# Output of a DFT surrogate for materials that may not exist (not calculations)

Compound & Space group & Method & Result \\
\hline
CSi₄ & Cm & ML-r2SCAN meta-GGA & average linear thermal expansivity at T = 300 K 3 ppm/K \\
Cl₄Sn₃ & I4̄m2 & ML-r2SCAN+rVV10 & average linear thermal expansivity at T = 300 K 28 ppm/K \\
MnSi & P2₁3 & ML-r2SCAN, quasi-harmonic to first order & direction-averaged linear expansion coefficient α_L(300 K) computed with the r2SCAN functional 10 ppm/K \\
SrZn4Si3 & P4/mmm & ML-r2SCAN, quasi-harmonic to first order & direction-averaged linear expansion coefficient α_L(300 K) computed with the r2SCAN functional 16 ppm/K \\
MgAg6Zn5 & P-3m1 & ML-r2SCAN, quasi-harmonic to first order & direction-averaged linear expansion coefficient α_L(300 K) computed with the r2SCAN functional 22 ppm/K \\
N₄Si₃ & I4̄3d & ML-r2SCAN, quasi-harmonic to first order & direction-averaged linear expansion coefficient α_L(300 K) computed with the r2SCAN functional 2 ppm/K \\
C₂In & P3̄m1 & ML-r2SCAN, quasi-harmonic to first order & direction-averaged linear expansion coefficient α_L(300 K) computed with the r2SCAN functional 12 ppm/K \\
C₁₀H₆Br₂O & P2₁2₁2₁ & ML-r2SCAN meta-GGA & average linear thermal expansivity at T = 300 K 22 ppm/K \\